The numbers that follow are not calculations or measurements: all are machine-learned estimates of what the specified method would give. Some random noise has been added.

The short answer is that the estimated r2SCAN segregation energy for a-AlO1.29N0.14 on Si(100) with the oxygen interstitial at the interface (remark: an idealized interface; a learned potential made the glass) is -1.12 eV.
Using estimated r2SCAN, we find that the best-site segregation energy for substitutional sulfur on the Ge site in the interfacial region of Sc5Pb3/Ge(100) (remark: an idealized interface) is about -3.7 eV.
Going by estimated r2SCAN, the segregation energy for one zinc atom in place of a host Si atom in the interfacial region of NiGe/Si(111) (remark: an idealized interface) should be -1.5 eV.
If estimated r2SCAN is used for bismuth occupying one Ge site located at the Ge(100)/V (bcc) boundary (remark: an idealized interface), the resulting bulk-to-interface transfer energy (dopant energy at the best interface site minus that in the semiconductor) is -1.42 eV.
